Values estimated by a neural network for known or invented materials (not simulated directly):

According to ML-r²SCAN, tetragonal In₄Ca₅La in No. 123 has an absorptive part of the interband relative permittivity at 5 eV of 4.2. At the ML-r²SCAN level, Y7Ir3 in Pbcm shows an absorptive part of the interband relative permittivity at 5 eV of 7.3.